Learned estimates of DFT results for real and hypothetical materials:

According to ML-r2SCAN, the Cr-Ni-Zn compound CrNi6Zn in P4/mmm has a plasma frequency of 3.28 eV. At the ML-r2SCAN level, the lanthanum iron tin carbide La5Fe4SnC5 in P6/mmm shows a plasma frequency of 1.48 eV. According to ML-r2SCAN, Y16Zn42Si7Ag6Ir in I4/mmm has a plasma frequency of 2.59 eV. According to ML-r²SCAN+U, Sr3Nb2MoO9 in P-3m1 has a plasma frequency of 2.81 eV. At the ML-r2SCAN level, the Y-Ba-Bi compound YBa15Bi4 in P4/mmm shows a plasma frequency of 1.26 eV. According to ML-r2SCAN, the Mg-In-Bi compound Mg3In4Bi in C2/m has a plasma frequency of 6.69 eV. According to ML-r2SCAN, Y2Ge2Pt2ZnAl in P-4m2 has a plasma frequency of 4.05 eV. According to ML-r2SCAN, the Ba-Ca compound BaCa5 in Cmmm has a plasma frequency of 2.69 eV. According to ML-r²SCAN, from the Fermi surface, the Sr-Cu compound Sr3Cu2 in Cmmm has a mean intraband plasma frequency of 3.00 eV. According to ML-r2SCAN, the Sc-Au-Ga compound ScAuGa2 in Cmcm has a plasma frequency of 4.07 eV. At the ML-r2SCAN level, the Hf-Cu-Ga compound HfCuGa2 in P4/mmm shows a plasma frequency of 5.52 eV. At the ML-r2SCAN level, the Dy-Mg-In-W compound Dy2MgIn2W in P-6m2 shows a plasma frequency of 3.15 eV. At the ML-r2SCAN level, the niobium nickel silicide NbNi9Si2 in P4/mmm shows a plasma frequency of 2.10 eV. According to ML-r2SCAN, Fe2LaSiB in I4mm has a plasma frequency of 1.96 eV. At the ML-r2SCAN level, the Hf-Ni-Ti-In compound HfNiTiIn in F-43m shows a plasma frequency of 1.89 eV. According to ML-r2SCAN, the U-Ga-Ni-Ir compound UGa4Ni2Ir6 in P-3m1 has a plasma frequency of 3.10 eV. At the ML-r2SCAN level, NiLa2SiN in P21/m shows a plasma frequency of 2.49 eV. According to ML-r2SCAN, the La-Cu-In compound La2Cu2In in P4/mbm has a plasma frequency of 3.43 eV. At the ML-r2SCAN level, the Hf-Ti-Ta compound HfTi2Ta in P4/mmm shows a plasma frequency of 3.75 eV. At the ML-r2SCAN level, HfNb3V8 in P3m1 shows a plasma frequency of 2.46 eV. At the ML-r2SCAN level, the lithium magnesium copper silicide Li7MgCu4Si4 in P-3m1 shows a plasma frequency of 5.14 eV. According to ML-r2SCAN, the Ta-Ti-Ga-Ir compound TaTi8GaIr6 in R-3m has a plasma frequency of 2.74 eV. According to ML-r2SCAN, the V-Ni-Al compound V3Ni6Al in P21/m has a plasma frequency of 1.93 eV. At the ML-r2SCAN level, Rh4ScHfCaSr in P2 shows a plasma frequency of 4.38 eV.